Output of a DFT surrogate for real and hypothetical materials (not calculations)

Calculations on DySnO3Cl (P2/c) with ML-r²SCAN+rVV10 shifted to the HSE06 gap yield a long-wavelength birefringence of 0.052.
With ML-r²SCAN with HSE06 band edges, we obtain for c-BN(001) contacted by VP (remark: this method failed a lab check) a p-type Schottky barrier height of 2.72 eV.
Calculations on RaLa2S4 (Cmcm) with ML-PBE0 yield a total magnetic moment per atom of 0.000 Bohr magnetons per atom.
With ML-r²SCAN+rVV10, we obtain for C5H9NS4 (Ibam) a mdh* of 6.4 m_0.